Surrogate-model predictions

Fd-3m LuIr2(110) on Imm2 Cu2SnTe3(010) was studied in ML-r2SCAN+rVV10, where its interface separation energy equals 2.4 J m-2.
Within ML-r2SCAN+rVV10, monoclinic CoGe (110) with a tetragonal MoB (001) overlayer is found to have an interface separation energy of 4 J m-2.
orthorhombic Ba2ZnAs2 (010) with a cubic SrMg (100) overlayer was studied in ML-r2SCAN+rVV10 (remark: this method failed a lab check: work of separation), where its interface separation energy equals 0.8 J m-2.
Within ML-r2SCAN+rVV10, Pm-3m Pd3Sn(100) on Cmce Ga(111) is found to have an interface separation energy of 3.6 J m-2.
cubic Li3Sb (100) with a cubic Li (100) overlayer was studied in ML-r2SCAN+rVV10 (remark: this method failed a lab check: work of separation), where its interface separation energy equals 1 J m-2.
Within ML-r2SCAN+rVV10, tetragonal CdZnTe2 (100) [zincblende (110)] with a tetragonal HfSiO4 (101) overlayer is found to have an interface separation energy of 0.5 J m-2.
Within ML-r2SCAN+rVV10, Rh (001) bonded to In2O3 (11−20) (corundum structure) (remark: this method failed a lab check: a work of adhesion's change between two substrates) is found to have a work of interfacial separation per unit area of 2 J m-2.
monoclinic CuAl (001) with an orthorhombic Ag3Sn (100) overlayer was studied in ML-r2SCAN+rVV10, where its interface separation energy equals 2 J m-2.
hexagonal Ti (10-11) with a cubic YIr2 (111) overlayer was studied in ML-r2SCAN+rVV10, where its interface separation energy equals 4.5 J m-2.
orthorhombic Ag3Sn (100) with a cubic NdHg (110) overlayer was studied in ML-r2SCAN+rVV10, where its interface separation energy equals 1.7 J m-2.
Within ML-r2SCAN+rVV10, tetragonal Ni3P (100) with a tetragonal TiAl (110) overlayer is found to have an interface separation energy of 3.8 J m-2.
Within ML-r2SCAN+rVV10, tetragonal SnO2 (101) with an orthorhombic Ag3Sn (001) overlayer (remark: this method failed a lab check: work of separation) is found to have an interface separation energy of 1.1 J m-2.
orthorhombic ZnGeN2 (100) with an orthorhombic WTe2 (001) overlayer was studied in ML-r2SCAN+rVV10 (remark: this method failed a lab check: work of separation), where its interface separation energy equals 0.5 J m-2.
Within ML-r2SCAN+rVV10, hexagonal Ti2AlN (0001) with an orthorhombic Pt2Ge3 (100) overlayer is found to have an interface separation energy of 4.1 J m-2.
Within ML-r2SCAN+rVV10, tetragonal Mo2N (100) with an orthorhombic Cu3Al (001) overlayer is found to have an interface separation energy of 3 J m-2.
Within ML-r2SCAN+rVV10, tetragonal TaNi2 (112) with a cubic ErAs (100) overlayer is found to have an interface separation energy of 2.6 J m-2.
rhombohedral CaPtF6 (01-12) with a hexagonal Ti2AlN (0001) overlayer was studied in ML-r2SCAN+rVV10 (remark: this method failed a lab check: work of separation), where its interface separation energy equals 6.6 J m-2.
Within ML-r2SCAN+rVV10, cubic BaO (100) with a cubic K3OI (100) overlayer is found to have an interface separation energy of 0.9 J m-2.
Within ML-r2SCAN+rVV10, orthorhombic IrGe (011) with a cubic HfW2 (100) overlayer is found to have an interface separation energy of 4.7 J m-2.
orthorhombic W2C (010) with a cubic YPd3 (111) overlayer was studied in ML-r2SCAN+rVV10, where its interface separation energy equals 3.9 J m-2.
Within ML-r2SCAN+rVV10, cubic BaZrO3 (110) with a cubic CdSe (110) overlayer is found to have an interface separation energy of 1 J m-2.
Within ML-r2SCAN+rVV10, I4/mmm Pa(110) on P-6m2 TaN(10-10) is found to have an interface separation energy of 4.1 J m-2.
Ir (001) bonded to WSi2 (101) (molybdenum disilicide structure) was studied in ML-r2SCAN+rVV10 (remark: this method has passed no lab check, and failed one on pairs that react), where its work of interfacial separation per unit area equals 5.1 J m-2.
Within ML-r2SCAN+rVV10, orthorhombic BeSiN2 (010) with a tetragonal CuAl2 (101) overlayer (remark: this method failed a lab check: work of separation) is found to have an interface separation energy of 2.2 J m-2.